Q: What does ML-r²SCAN give for Mg₃B₃Pt₂Rh in C2/m, monoclinic?
A: The reflectance (650 nm) is 50.0 %.

Task: estimate the ML-r2SCAN+rVV10 result for Ac₂TiAsSe₆ in P6₃mc, hexagonal.
Answer: reflectance (633 nm) 35.4 %